Estimates, from a fitted model

The reference value for the ML-estimated thermal conductivity of Bi3Mo4Br5O10 is 1.69 W/m·K.

The reference value for the ML-estimated thermal conductivity of Zr6Zn3Hg2O17 is 6.5 W/m·K.

The reference value for the ML-estimated thermal conductivity of Li3AlP2O8 is 2.57 W/m·K.

The reference value for the ML-estimated thermal conductivity of Hf2Tm is 31.8 W/m·K.